A fitted model's guesses for known or invented materials (not simulated directly):

When amorphous In–Ge–Te–Se (4 at.% In, 44 at.% Ge, 9 at.% Te and 43 at.% Se) is calculated with ML-r2SCAN with HSE06's shift (remark: a learned potential made the glass; this method failed a lab check), the predicted Tauc gap is 0.74 eV.
We ran ML-r2SCAN+rVV10 with HSE06 band edges on monolayer Bi2Te3 on IrO2(110) (remark: this method failed a lab check) and found that its electron barrier is -0.32 eV.
We ran ML-r2SCAN+U on SrZnO2 [Cmcm] (at 300 K) and found that its isotopically pure lattice thermal conductivity is 6.0 W/(m K).
When Ba5CoAg2Ge3Pt10 (0 0 1) [I-4m2, tetragonal] is calculated with ML-DFT-r2SCAN, the work function is 2.38 eV.